Estimated by a model fitted to DFT

1. wurtzite GaN, complex of In on the Ga site and an extra, interstitial Co atom: ML-predicted HSE06 binding energy (positive if they attract) (Fermi level at mid-gap) 0.05 eV
2. monoclinic HfO2, nearest-neighbour pair of the Ni interstitial and substitutional Ca on the Hf site: surrogate HSE06 reaction energy gain for Ca_Hf(-2) + Ni_i(+3) → Ca_Hf–Ni_i(+1) 2.15 eV